| formula | symmetry | case | functional | remark | result |
|---|---|---|---|---|---|
| Ba4SnTe2 | #122 | neutral Te vacancy, Te-rich | ML-r²SCAN | - | defect formation energy 4.53 eV |
| HgFeO2(100) surface | #12 | from the bulk band edges | ML-r2SCAN+U | - | ionization energy 5.39 eV |
| junction between SrSnO3 and PbHfO3 (substrate: SrHfO3(001)) | - | - | an ML model of a dielectric-dependent hybrid + SOC | this method failed a lab check | CBO (PbHfO3 − SrSnO3) 0.77 eV |
| amorphous Sn49Ge23W17Sb11 oxide | - | - | ML-r2SCAN with HSE06's shift | a learned potential made the glass; this method failed a lab check | predicted optical gap E_opt from Tauc extrapolation 3.45 eV |
| Zr3Se4 | Cmmm | (201) surface | ML-RPBE | - | ΔE_S (RPBE) -1.11 eV |
| LaYCr8Bi6O24(011) surface | #6 | from the bulk band edges | ML-HSE06 | - | ionization energy 5.54 eV |
| crystalline WN/SiO2 interface | - | - | ML-r²SCAN | a learned potential made the glass; this method failed a lab check | effective work function (EWF) 4.36 eV |
| Cu2UBr6 | #163 | - | ML-r2SCAN+rVV10 | - | predicted energy gap 0.74 eV |
| CaBe2(PO4)2 | #14 | - | ML-r²SCAN | - | predicted energy gap 6.73 eV |
| K3Cr2Cl9 | #167 | - | ML-r2SCAN+U+rVV10 | - | effective mass of electrons 5.9 m_0 |
| B dissolved in Co (hcp) at 550 K | - | - | ML-r²SCAN | - | intergranular segregation free energy -1.32 eV |
| ordered Ti0.25Zr0.75O2 | #1 | O vacancy hopping, ion charge: -2, path: the easiest | ML-r2SCAN on a learned potential's paths | - | activation barrier for hopping 0.66 eV |
| BiAlO3 | #155 | Mg on the Bi site | ML-DD-RSH-CAM | further charges may be stable | acceptor level (0/1-) above Ev 0.99 eV |
| amorphous S66Zn23Hf11 oxide | - | - | ML-r2SCAN with HSE06's shift | a learned potential made the glass; this method failed a lab check | predicted optical gap E_opt from Tauc extrapolation 6.10 eV |
| Sm2Ti3O9(01-13) surface | #165 | from the bulk band edges | ML-r²SCAN | 4f levels left out | ionization energy 6.79 eV |
| PuCoSb | #189 | - | ML-r2SCAN, quasi-harmonic to first order | - | average linear CTE at 300 K (r2SCAN) 14.4 ppm/K |